Estimated by a model fitted to DFT

hexagonal La2O3, Zr_La-Li_i complex | surrogate HSE06 (remark: shallow levels aren't counted) | position of the 0/-1 level above the VBM: 5.11 eV
alpha-SnO [P4/nmm], substitutional S on the O sublattice next to an Y_Sn substitution | ML-estimated HSE06 | binding energy evaluated at the valence band's top: -0.05 eV
bulk hexagonal BN, selenium in place of one nitrogen atom paired with interstitial manganese | ML-estimated HSE06 | binding energy with pair and constituents neutral: 1.53 eV
zinc-blende InP [F-43m], K on In's site next to interstitial Fe | ML-predicted HSE06 | binding energy, neutral complex from neutral partners: 1.89 eV